Estimated by a model fitted to DFT

According to estimated HSE06, Al on Hf's site next to Be on Hf's site in monoclinic HfO2 (remark: shallow levels aren't counted) has a depth of the -1/-3 level below the CBM of 3.7 eV.